Values estimated by a neural network for real and hypothetical materials (not calculations)

We ran ML-RPBE on the (10-14) surface of Tb4Mg2Ga2Cu5Pt2 (R-3m) and found that its RPBE-calculated hydrogen adsorption energy ΔE_H* is -0.56 eV. We ran ML-r2SCAN+rVV10 on amorphous Hf18Te16Ge13Se53 (remark: a learned potential made the glass) and found that its Young modulus is 27.0 GPa.